These calculated values have been blurred a little, so none is exact.

When Ca on Zr's site in monoclinic ZrO2 (P21/c) (remark: the host may rearrange around Ca_Zr(0)) is treated with approximate HSE06, the (0/2-) CTL above the VBM is 1.2 eV.
The predicted (0/1-) CTL above the VBM for a defect pair of a substitutional gold impurity and a substitutional selenium impurity in diamond cubic silicon, using approximate r2SCAN, is about 0.38 eV.
Property: (2+/1+) CTL above the VBM; system: Mg on Sc's site next to a vacancy of Sc in cubic Sc2O3 (Ia-3) (remark: Mg_Sc–v_Sc(+2) can rearrange into a lower defect; the host may rearrange around Mg_Sc–v_Sc(+2); Mg_Sc–v_Sc(+1) can rearrange into a lower defect; the host may rearrange around Mg_Sc–v_Sc(+1)); approximate HSE06 value: 0.4 eV.
Modelling a defect pair of boron on the aluminum site and oxygen on the nitrogen site in w-aluminum nitride with approximate r2SCAN, one finds that the (1+/0) CTL above the VBM is about 4.27 eV.
For a defect pair of strontium on the hafnium site and tungsten on the hafnium site in ordered Hf0.5Zr0.5O2 (Pc, No. 7, ordered arrangement of the alloy atoms), the approximate HSE06 (1-/2-) CTL above the VBM is about 4.1 eV.
If you need the (1+/0) CTL above the VBM for a defect pair of scandium on the aluminum site and a nitrogen interstitial in 2H-aluminum nitride, approximate r2SCAN gives about 1.0 eV.
We consider a defect pair of carbon on the oxygen site and lanthanum on the hafnium site in m-hafnium oxide (remark: the host may rearrange around C_O–La_Hf(+5); C_O–La_Hf(+5) may not be converged), for which the approximate HSE06 (5+/3+) CTL above the VBM is about 2.3 eV.
